Estimates, from a fitted model

ML-estimated mean atomic volume [Å^3]:
K₂Ba₃As₄H₄O₁₂, 15.9
K₄P₂PbO₈, 15.6
LiNiO₄, 9.5
RbFe₃(TeO₃)₂F₆, 14.6
Tl₀.₉₆Cu₀.₀₄Se, 28
LiMnH₂PrO₅, 9.7
FeSCl₇, 26
AgCrF6K2, 15.3